Surrogate-model predictions

Calculations on a complex of Nb on the Ga sublattice and the Al-on-Zn substitution at nearest-neighbour separation in InGaZnO4 (P2/m) (an ordered alloy) with ML-predicted HSE06 yield a charge-conserving binding energy for Al_Zn(+1) + Nb_Ga(+2) → Al_Zn–Nb_Ga(+3) of -0.54 eV.